These calculated values have been blurred a little, so none is exact.

The approximate r²SCAN+rVV10 with HSE06 band edges functional places the electron barrier for VNi<sub>3</sub>(001) on top of Ba<sub>2</sub>OTe(001) (remark: this method failed a lab check: a barrier's change between two metals on one substrate) at 0.24 eV.
We report the approximate r²SCAN with HSE06 band edges electron barrier for the Ti<sub>2</sub>AlN–Si(110) interface (remark: this method failed its lab check) as about 0.27 eV.
At the approximate r²SCAN with hybrid band edges level, the electron barrier for amorphous Ti<sub>0.6</sub>Nd<sub>0.4</sub>O<sub>1.8</sub> deposited on InGaP<sub>2</sub> (remark: a learned potential made the glass; this method failed its lab check; 4f levels left out) is 1.1 eV.
With approximate r²SCAN+rVV10 with HSE06 band edges, the electron barrier for SrSn(001) on top of cubic La<sub>2</sub>O<sub>3</sub>(110) (remark: this method failed a lab check: a barrier's change between two metals on one substrate) is about 1.45 eV.
In approximate r²SCAN+rVV10 with HSE06 band edges, the electron barrier associated with monolayer SnO on PdBi2 (remark: this method failed a lab check: a barrier's change between two contacts, against spectra) is 1.32 eV.
We consider TiSb2 on 6H-SiC(000-1) (remark: this method failed its lab check), for which the approximate r²SCAN with HSE06 band edges electron barrier is about 1.3 eV.
The approximate r²SCAN with HSE06 band edges electron barrier for the MoB–diamond(001) interface (remark: this method failed its lab check) is about 4.28 eV.
According to approximate r²SCAN with hybrid band edges, the electron barrier for amorphous LaNbO<sub>4</sub> deposited on 4H-SiC (remark: a learned potential made the glass; this method failed a lab check: barrier for electrons) equals -0.1 eV.
[approximate r²SCAN with HSE06 band edges] The electron barrier for the MgRh–Si(001) interface (remark: this method failed its lab check) is 0.35 eV.
The approximate r²SCAN+rVV10 with HSE06 band edges functional places the electron barrier for Bi<sub>3</sub>Se<sub>4</sub>(0001) on top of GeS(100) (remark: this method failed a lab check: a barrier's change between two metals on one substrate) at 0.93 eV.
Checked the approximate r²SCAN with HSE06 band edges electron barrier for the PtZn–GaN(0001) interface (remark: this method failed its lab check) and got 1.7 eV.
Note that the approximate r²SCAN with HSE06 band edges electron barrier for the Ir<sub>2</sub>Si–Si(111) interface, with interfacial Te (remark: this method failed its lab check) is 0.54 eV.
Property: electron barrier; system: CoSn<sub>2</sub>(110) on top of InGaSb<sub>2</sub>(001) [zincblende (100)] (remark: this method failed a lab check: a barrier's change between two metals on one substrate); approximate r²SCAN+rVV10 with HSE06 band edges value: about 0.16 eV.
If you need the electron barrier for amorphous Nb<sub>2</sub>O<sub>5</sub> deposited on MoS<sub>2</sub> monolayer (remark: a learned potential made the glass; this method failed its lab check), approximate r²SCAN with hybrid band edges gives 0.6 eV.
The approximate r²SCAN+rVV10 with HSE06 band edges electron barrier for the In(101)–GaTe monolayer interface (remark: this method failed a lab check: a barrier's change between two contacts, against spectra) is 0.41 eV.
